Approximate values from a learned model (not first-principles results)

At the ML-r²SCAN level, amorphous In0.68Si0.21Zr0.11O1.66 (remark: a learned potential made the glass) shows a static dielectric constant of 14.2.
According to ML-GGA-PBEsol, FeSb2Os (space group Cmcm) has a bulk modulus of 150 GPa.